Rough figures, taken from calculations and perturbed at random.

For the binding energy (positive if they attract) (F_O(+1) + H_i(+1) → F_O–H_i(+2)) of the Hᵢ–F_O center in HfO₂ (Pca2₁), approximate r²SCAN yields about -0.12 eV.
The approximate HSE06 result for the binding energy (positive if they attract) (Fermi level at the valence band's top) of the Te_Si–C_Si center in Si is about -0.20 eV.
Based on approximate PBE0, the binding energy (positive if they attract) (N_O(+3) + Si_In(+1) → N_O–Si_In(+4)) for the Si_In–N_O center in bixbyite In₂O₃ is estimated at about 0.8 eV.
For the binding energy (positive if they attract) (Fermi level at the host's own trapped hole's level) for the F_O–Al_Sc center in bixbyite Sc₂O₃, the approximate HSE06 value is -0.6 eV.
With exchange and correlation described by approximate HSE06, the binding energy (positive if they attract) (Fermi level at mid-gap) for the P_Si–P_Si center in alpha-quartz SiO₂ is -1.4 eV.
What does approximate PBE0 give for the binding energy (positive if they attract) (Hf_La(+1) + Hf_La(+1) → Hf_La–Hf_La(+2)) of the Hf_La–Hf_La center in A-La₂O₃? about 0.1 eV.
